Properties predicted by machine learning

According to ML-r²SCAN, Co5Pd21Pt7Se36 (C2/c, monoclinic) has an elastic constant C13 of 80 GPa.
At the ML-r²SCAN level, TaAu4Ag2 (R-3m, rhombohedral) shows an interband contribution to ε2 at 1.5 eV of 25.